These calculated values have been blurred a little, so none is exact

compound, case, theory, remark, result
HfO2, "Cu atom at an interstitial site in charge state +2, monoclinic, unpaired electrons: 1", approximate r2SCAN, -, migration barrier (in all three dimensions) 4.02 eV
4H-SiC, 1NN complex of the Ga-on-Si substitution with a vacancy left by a missing Si atom, approximate HSE06, Ga_Si–v_Si(0) can rearrange into a lower defect; Ga_Si–v_Si can rearrange into a lower defect; v_Si can rearrange into a lower defect, binding energy in the neutral charge state 0.17 eV
baddeleyite (ZrO2), Ge on the Zr sublattice paired with the Si-on-Zr substitution at nearest-neighbour distance, approximate HSE06, -, CBM-referenced depth of ε(+1/0) 4.22 eV